Machine-learning estimates, not calculations

## α-aluminum oxide, (N$_\text{i}$ + Re$_\text{Al}$) complex
surrogate DFT-HSE06 results
binding energy (positive means attraction) for Re$_\text{Al}^{+}$ + N$_\text{i}^{0}$ ⇌ (Re$_\text{Al}$-N$_\text{i}$)$^{+}$: 1.78 eV

## quartz (silica) (P3$_{2}$21), (Ca$_\text{Si}$ + B$_\text{Si}$) complex
ML-DFT-HSE06 results
binding energy (positive means attraction) for B$_\text{Si}^{-}$ + Ca$_\text{Si}^{0}$ ⇌ (B$_\text{Si}$-Ca$_\text{Si}$)$^{-}$: 1.76 eV

## C-type yttria, (N$_\text{O}$ + Be$_\text{Y}$) complex
estimated DFT-HSE06 results
binding energy (positive means attraction) for Be$_\text{Y}^{-}$ + N$_\text{O}^{-}$ ⇌ (Be$_\text{Y}$-N$_\text{O}$)$^{2-}$: -0.03 eV

## cubic zinc telluride, (K$_\text{i}$ + Al$_\text{Zn}$) complex
estimated DFT-HSE06 results
binding energy (positive means attraction) for E$_{F}$ at midgap: -0.28 eV

## hexagonal gallium nitride, (H$_\text{i}$ + Ga$_\text{i}$) complex
ML-DFT-HSE06 results
binding energy (positive means attraction) for E$_{F}$ at the VBM: -0.98 eV

## IGZO (InGaZnO$_{4}$) (P2/m), (Nb$_\text{Zn}$ + Nb$_\text{Ga}$) complex, chemically ordered alloy
ML-predicted DFT-HSE06 results
binding energy (positive means attraction) for Nb$_\text{Ga}^{2+}$ + Nb$_\text{Zn}^{3+}$ ⇌ (Nb$_\text{Ga}$-Nb$_\text{Zn}$)$^{5+}$: -1.35 eV

## ferroelectric orthorhombic hafnia, (Y$_\text{Hf}$ + Cd$_\text{Hf}$) complex
ML-predicted DFT-HSE06 results
binding energy (positive means attraction) for Cd$_\text{Hf}^{2-}$ + Y$_\text{Hf}^{-}$ ⇌ (Cd$_\text{Hf}$-Y$_\text{Hf}$)$^{3-}$: -0.25 eV

## β-gallium(III) oxide (C2/m), (V$_\text{Ga}$ + W$_\text{Ga}$) complex
surrogate DFT-HSE06 results
binding energy (positive means attraction) for neutral pair from neutral constituents: 5.87 eV

## diamond (carbon), (N$_\text{i}$ + Be$_\text{C}$) complex
ML-predicted DFT-HSE06 results
binding energy (positive means attraction) for Be$_\text{C}^{0}$ + N$_\text{i}^{+}$ ⇌ (Be$_\text{C}$-N$_\text{i}$)$^{+}$: 4.96 eV

## MgO (Fm-3m), Li on Mg's site next to interstitial Cr
surrogate DFT-HSE06 results
binding energy (positive means attraction) for E$_{F}$ at the VBM: 1.49 eV

## h-boron nitride (P6$_{3}$/mmc), (V$_\text{B}$ + Ga$_\text{B}$) complex
surrogate DFT-HSE06 results
binding energy (positive means attraction) for E$_{F}$ at midgap: 1.52 eV

## β-Si3N4 (P63/m), Y on Si's site next to interstitial H
surrogate DFT-HSE06 results
binding energy (positive means attraction) for E$_{F}$ at midgap: 1.46 eV

## 4H-silicon carbide, (Ge$_\text{Si}$ + Ag$_\text{Si}$) complex
ML-DFT-HSE06 results
binding energy (positive means attraction) for neutral pair from neutral constituents: -0.07 eV

## diamond-cubic germanium, (Be$_\text{i}$ + As$_\text{Ge}$) complex
ML-DFT-HSE06 results
binding energy (positive means attraction) for As$_\text{Ge}^{+}$ + Be$_\text{i}^{0}$ ⇌ (As$_\text{Ge}$-Be$_\text{i}$)$^{+}$: 0.42 eV

## monoclinic zirconium dioxide, (W$_\text{Zr}$ + Ca$_\text{Zr}$) complex
ML-estimated DFT-HSE06 results
binding energy (positive means attraction) for Ca$_\text{Zr}^{0}$ + W$_\text{Zr}^{2+}$ ⇌ (Ca$_\text{Zr}$-W$_\text{Zr}$)$^{2+}$: 0.34 eV

## zircon-type hafnium silicate, (Cl$_\text{i}$ + Si$_\text{Hf}$) complex
ML-estimated DFT-HSE06 results
binding energy (positive means attraction) for Si$_\text{Hf}^{0}$ + Cl$_\text{i}^{+}$ ⇌ (Si$_\text{Hf}$-Cl$_\text{i}$)$^{+}$: 1.66 eV

## rutile SnO2 (P42/mnm), C on O's site next to Sc on Sn's site
ML-predicted DFT-HSE06 results
binding energy (positive means attraction) for neutral pair from neutral constituents: 3.15 eV

## wurtzite ZnO (P63mc), vacancy of Zn next to interstitial Cu
estimated DFT-HSE06 results
binding energy (positive means attraction) for V$_\text{Zn}^{-}$ + Cu$_\text{i}^{+}$ ⇌ (V$_\text{Zn}$-Cu$_\text{i}$)$^{0}$: 3.46 eV

## ZB indium phosphide, (Na$_\text{i}$ + Na$_\text{In}$) complex
ML-estimated DFT-HSE06 results
binding energy (positive means attraction) for Na$_\text{In}^{-}$ + Na$_\text{i}^{+}$ ⇌ (Na$_\text{In}$-Na$_\text{i}$)$^{0}$: 0.62 eV

## rhombohedral LAO (R-3c), (Sn$_\text{Al}$ + Cl$_\text{O}$) complex
surrogate DFT-HSE06 results
binding energy (positive means attraction) for Cl$_\text{O}^{+}$ + Sn$_\text{Al}^{+}$ ⇌ (Cl$_\text{O}$-Sn$_\text{Al}$)$^{2+}$: -0.16 eV

## diamond cubic silicon, (Y$_\text{Si}$ + B$_\text{Si}$) complex
ML-DFT-HSE06 results
binding energy (positive means attraction) for B$_\text{Si}^{-}$ + Y$_\text{Si}^{+}$ ⇌ (B$_\text{Si}$-Y$_\text{Si}$)$^{0}$: 0.96 eV

## cubic gallium arsenide, (Sn$_\text{Ga}$ + Sb$_\text{Ga}$) complex
ML-predicted DFT-HSE06 results
binding energy (positive means attraction) for Sb$_\text{Ga}^{2+}$ + Sn$_\text{Ga}^{+}$ + 2 e⁻ ⇌ (Sb$_\text{Ga}$-Sn$_\text{Ga}$)$^{+}$: -0.35 eV

## zinc-blende ZnSe (F-43m), Fe on Zn's site next to interstitial Cl
surrogate DFT-HSE06 results
binding energy (positive means attraction) for E$_{F}$ at the CBM: 0.31 eV

## calcium fluoride (CaF$_{2}$) (Fm-3m), (S$_\text{F}$ + Lu$_\text{Ca}$) complex
estimated DFT-HSE06 results
binding energy (positive means attraction) for Lu$_\text{Ca}^{-}$ + S$_\text{F}^{-}$ ⇌ (Lu$_\text{Ca}$-S$_\text{F}$)$^{2-}$: 0.39 eV